ML-r2SCAN+rVV10 gives caesium iodide (CsI) in Fm3̄m (remark: without LO-TO splitting) a highest-frequency Γ mode without LO–TO splitting of 105 cm⁻¹.

ML-r2SCAN+rVV10 predicts that the germanium monosulfide (001) [Pnma]/AgScSe₂ (101̄0) [P3̄m1] interface (remark: this method failed a lab check) has a separation work of 0.42 J/m².

ML-r2SCAN with HSE06 band edges predicts that Zr3Ga2 on AlGaN2(000-1) (remark: this method failed a lab check) has a φBn of 1.88 eV.

ML-HSE06 + SOC gives indium arsenide/GaAs₀.₈₇₅Sb₀.₁₂₅, pseudomorphic on InAs(001) (remark: this method failed a lab check) a ΔEv (InAs relative to GaAs₀.₈₇₅Sb₀.₁₂₅) of -0.39 eV.

ML-HSE predicts that Ge–As–Se–S glass (10 at.% Ge, 8 at.% As, 62 at.% Se and 20 at.% S) (remark: a learned potential made the glass) has a predicted bandgap energy with band tails omitted of 2.44 eV.

ML-r²SCAN gives BaMg3Ga in I4mm an electron-phonon resistivity at 300 K of 30.2 micro-ohm cm.

ML-r²SCAN gives Li2EuSiO4 in P3121 a modulus of rigidity of 60 GPa.

ML-r²SCAN predicts that the (110) surface of Ni2InGa in Pmm2 has a WF of 4.49 eV.

ML-r2SCAN+U+rVV10 gives BaSr₂V₂O₈ in R3̄m a compression modulus of 93 GPa.

ML-r2SCAN+rVV10 gives BiIn₂SnS₄ in P2/m a predicted band gap of 0.00 eV.

ML-r²SCAN gives Mg₁₀Ti₄Cu₅As₆ in R3m a compression modulus of 79 GPa.

ML-r2SCAN+rVV10 gives Ga₂SiPo (100) in I4̄2d a surface formation energy of 0.78 J/m².

ML-r2SCAN with HSE06 band edges gives Mo on O-terminated diamond(111) (remark: this method failed a lab check) a φBn of 3.30 eV.

ML-HSE predicts that Ca₂₇Yb₉Sn₁₂As₈ in P3̄m1 has a predicted band gap of 0.54 eV.

ML-HSE06 on a learned potential's paths gives calcium vacancy diffusion in Ca₃MgO₄ in P4/mmm (ion charge: 2, path: the easiest) a migration energy ΔEm of 1.39 eV.

ML-r²SCAN gives NbPdGa in Fm3̄m a modulus of rigidity of 59 GPa.

ML-HSE predicts that V_Al in CuZn₂AlSe₄ in I4̄2m (remark: further charges may be stable) has a (0/-) thermodynamic transition level above the valence band edge of 0.67 eV.

ML-r²SCAN predicts that Si-La-Sr-O-N glass (cation ratio Si:La:Sr = 78:19:3, N/(N+O) = 0.34) (remark: a learned potential made the glass) has an energy of formation (E_form) of -2.39 eV/atom.

ML-r²SCAN predicts that LaIr₃B in Cm has a modulus of rigidity of 80 GPa.

ML-r2SCAN with HSE06 band edges predicts that Nᵢ in Ca₂TaN₃ in C2/c (remark: further charges may be stable) has a (+/0) thermodynamic transition level above the valence band edge of 0.90 eV.

ML-r2SCAN+rVV10 predicts that inverse perovskite Ba₃SiO (102) has a surface formation energy of 0.65 J/m².

ML-r²SCAN gives HfTaSi2Sn2 in P4mm a ΔEf of -0.32 eV/atom.

ML-HSE06 + SOC predicts that gallium antimonide/In₀.₂₅Al₀.₇₅As₀.₃₇₅Sb₀.₆₂₅, pseudomorphic on Hg₀.₆₈₇₅Cd₀.₃₁₂₅Se(001) (remark: this method failed a lab check) has a ΔEv (GaSb relative to In₀.₂₅Al₀.₇₅As₀.₃₇₅Sb₀.₆₂₅) of 0.48 eV.

ML-r2SCAN+rVV10 with HSE06 band edges gives Fm-3m Pt(100) on F-43m BeTe(110) (remark: this method failed a lab check) a φBn of 1.53 eV.